These calculated values have been blurred a little, so none is exact.

Q: What is the approximate HSE06 migration energy barrier Em parallel to the (1 0 0) plane for migration of the Cl(O)–V(O) pair in ZrO₂ (No. 14, monoclinic, triply positive)? A: 1.88 eV.
What does approximate r2SCAN give for the energy at the top of the highest solute-atom jump of migration of the Cd(Ca)–V(Ca) pair in CaF₂ (No. 225, fluorite-type, doubly negative)? about 2.02 eV.
In this work, the W_sep (unrelaxed) for crystalline MoNi on amorphous Al2O3 with 2 O/nm² between them (remark: a learned potential made the glass) at the approximate r2SCAN level is about 2.2 J m-2.
The table lists the approximate r2SCAN ΔG_seg at grain boundaries for Zr dissolved in W at 650 K as about -0.94 eV.
The approximate r2SCAN+rVV10 with HSE06 band edges result for the VBO (film relative to the substrate) of I-42m Cu2CdGeTe4(001) on F-43m SiC(100) is about 1.39 eV.
Method: approximate HSE06; property: metastable (0/−1) defect level below the bottom of the conduction band; structure: Mg on Ti's site in tetragonal SrTiO3 (I4/mcm) (remark: sensitive to the host's soft mode; the perfect host can distort, which the reference lacks; the host may rearrange around Mg_Ti(0)); value: 2.11 eV.
The approximate r2SCAN number for the segregation energy from bulk In₀.₅Al₀.₅P of Si in place of Al, Ga or In at the interface of In0.5Al0.5P on In0.5Ga0.5P(001) (0.78×10¹⁴ per cm²) is about -0.11 eV.
